Surrogate-model predictions

At the ML-predicted HSE06 level, the 0 state of Si interstitial in monoclinic HfO2 shows a migration energy of 2.3 eV.